Estimated by a model fitted to DFT

Compound & Space group & Case & Functional & Result \\
\hline
polar orthorhombic HfO2 & Pca21, No. 29 & nearest-neighbor Li_Hf–O_i pair & estimated hybrid DFT (HSE06) & pair binding energy ((Li_Hf-O_i)[+] formed from Li_Hf[0] + O_i[+], energy cost of separating the pair) 2.19 eV \\
alpha-quartz SiO2 & - & nearest-neighbor Ga_Si–Sn_Si pair & ML-estimated hybrid DFT (HSE06) & pair binding energy (neutral defects, energy cost of separating the pair) 0.15 eV \\
β-Si3N4 & P63/m & Se on N's site next to a vacancy of N & estimated hybrid DFT (HSE06) & pair binding energy ((Se_N-Va_N)[+] formed from Se_N[+] + Va_N[0], energy cost of separating the pair) 0.73 eV \\
wurtzite AlN & P63mc, No. 186 & nearest-neighbor C_i–C_i pair & surrogate hybrid DFT (HSE06) & pair binding energy (neutral defects, energy cost of separating the pair) 3.46 eV \\
rutile GeO2 & - & nearest-neighbor Ti_Ge–Co_i pair & estimated hybrid DFT (HSE06) & pair binding energy (neutral defects, energy cost of separating the pair) 0.18 eV \\
zinc-blende GaAs & - & nearest-neighbor Ni_Ga–Co_i pair & estimated hybrid DFT (HSE06) & pair binding energy (neutral defects, energy cost of separating the pair) 1.64 eV \\
theta-Al2O3 & - & nearest-neighbor Hf_Al–Li_Al pair & estimated hybrid DFT (HSE06) & pair binding energy ((Hf_Al-Li_Al)[2+] formed from Hf_Al[+] + Li_Al[+], energy cost of separating the pair) -0.15 eV \\
3C-GaP & - & nearest-neighbor Te_P–Cu_i pair & surrogate hybrid DFT (HSE06) & pair binding energy (neutral defects, energy cost of separating the pair) 1.09 eV \\
MgO & Fm-3m & Mn on Mg's site next to Se on O's site & ML-estimated hybrid DFT (HSE06) & pair binding energy ((Mn_Mg-Se_O)[3+] formed from Mn_Mg[2+] + Se_O[+], energy cost of separating the pair) 0.2 eV \\
wurtzite GaN & P63mc & Mg on Ga's site next to interstitial Cl & estimated hybrid DFT (HSE06) & pair binding energy (Fermi level at the valence band maximum, energy cost of separating the pair) 1 eV \\
C & Fd-3m & interstitial Li next to interstitial Li & ML-estimated hybrid DFT (HSE06) & pair binding energy (Fermi level in the middle of the gap, energy cost of separating the pair) -0.52 eV \\
tetragonal SnO & - & nearest-neighbor Be_Sn–K_Sn pair & surrogate hybrid DFT (HSE06) & pair binding energy ((Be_Sn-K_Sn)[0] formed from Be_Sn[0] + K_Sn[−] + h⁺, energy cost of separating the pair) 0.83 eV \\